Y14Sc10SiTe30 (I4/mmm) / ML-r²SCANh / formation enthalpy -1.57 eV atom⁻¹
ZrO2 with a Mg3Sb overlayer / ML-r²SCAN (remark: a learned potential made the glass; this method failed a lab check) / effective metal work function 3.47 eV